All results below come from a machine-learned surrogate that estimates what the named method would give; none is a calculation or measurement. Some random noise has been added.

If you need the best-site segregation energy (interface minus semiconductor interior) for the Lu5Si3/Si(001) interface with Fe at an interstitial site (remark: an idealized interface), estimated r2SCAN gives -2.41 eV.
The estimated r2SCAN number for the interfacial segregation energy of a substitutional Sn atom at the interface of Si(001) with an overlayer of TiAl3 (remark: an idealized interface) is about -0.57 eV.
Checked the estimated r2SCAN segregation energy (negative when the best interface site is more stable than a site inside the semiconductor) for an interstitial Ti atom at the Pd/SiGe(001) interface (remark: an idealized interface) and got -1.94 eV.
We report the estimated r2SCAN interfacial segregation energy (energy at the preferred interface site, taking the semiconductor interior as zero) for an interstitial Ag atom at the interface of Ge(111) with an overlayer of In (body-centred tetragonal) (remark: an idealized interface) as -1.88 eV.
System: an interstitial Cl atom at the interface that Si(001) forms with Zr5Ge3 (remark: an idealized interface); functional: estimated r2SCAN; dopant segregation energy (positive if the dopant prefers the semiconductor interior to every interface site): about -4.15 eV.
When Sb occupying one Si site located at the SiGe3(001)/amorphous Dy0.6Hf0.4O1.7 boundary (remark: an idealized interface; a learned potential made the glass) is treated with estimated r2SCAN, the interfacial segregation energy is -1.07 eV.
Note on Ti5Sn3 on Si(111) with a single Au interstitial at the interface (remark: an idealized interface): segregation energy per dopant atom with estimated r2SCAN is -3.56 eV.
With the estimated r2SCAN functional, the interface segregation energy (referenced to the dopant inside the semiconductor, negative if the best interface site attracts it) for a substitutional Ga atom at the plane of contact between HfGe and Ge(110) (remark: an idealized interface) works out to -0.3 eV.
The estimated r2SCAN segregation energy for an extra Cr atom between lattice sites located at the Ge(110)/ZrGe2 (C49) boundary (remark: an idealized interface) is about -2.1 eV.
Within the estimated r2SCAN approximation, the interfacial dopant segregation energy for the ScPd2Ga/Si(001) interface with interstitial C (remark: an idealized interface) takes the value -2.13 eV.
At the estimated r2SCAN level, the segregation energy (final minus initial energy as the dopant leaves the semiconductor interior for the best interface site) for Zn substituting for Ge where ErSi meets Ge(001) (remark: an idealized interface) is -0.99 eV.
For the interfacial segregation energy (energy at the preferred interface site, taking the semiconductor interior as zero) for interstitial Ru at the buried interface of WGe2-covered Si(001) (remark: an idealized interface), the estimated r2SCAN value is -1.70 eV.
